Surrogate-model predictions

monoclinic Ir₄Si₅ (100) deposited on cubic ZrO₂ (111)
functional: surrogate r2SCAN+rVV10
remark: this method failed a lab check: work of separation
work of separation per unit area: 1.6 J m⁻²

cubic ZnS (111)A deposited on rhombohedral Sb₂Te₃ (0001)
functional: surrogate r2SCAN+rVV10
work of separation per unit area: 0.3 J m⁻²